Estimates from a network trained on simulations (not simulated directly)

At the ML-r²SCAN level, In3Mg deposited on HfO2 (remark: a learned potential made the glass) shows an unrelaxed interfacial separation energy per unit area of 1.27 J m-2. At the ML-r²SCAN level, crystalline VN deposited on SiO2 (remark: a learned potential made the glass) shows an unrelaxed interfacial separation energy per unit area of 0.75 J m-2. At the ML-r²SCAN level, crystalline Ta3V on amorphous ZrO2 with 2 O/nm² between them (remark: a learned potential made the glass) shows an unrelaxed interfacial separation energy per unit area of 3.67 J m-2. At the ML-r²SCAN level, crystalline Cd3Pd deposited on HfO2 (remark: a learned potential made the glass) shows an unrelaxed interfacial separation energy per unit area of 0.61 J m-2. According to ML-r²SCAN, crystalline Tl deposited on HfO2, with 4.5 O/nm² at the interface (remark: a learned potential made the glass) has an unrelaxed interfacial separation energy per unit area of 2.29 J m-2. At the ML-r²SCAN level, crystalline Pt3TiC4 deposited on Al2O3, with 7 O/nm² at the interface (remark: a learned potential made the glass) shows an unrelaxed interfacial separation energy per unit area of 2.02 J m-2. According to ML-r²SCAN, Tc3Mo deposited on SiO2 (remark: a learned potential made the glass) has an unrelaxed interfacial separation energy per unit area of 1.55 J m-2. At the ML-r²SCAN level, crystalline Ir3Pt deposited on Al2O3 (remark: a learned potential made the glass) shows an unrelaxed interfacial separation energy per unit area of 1.22 J m-2.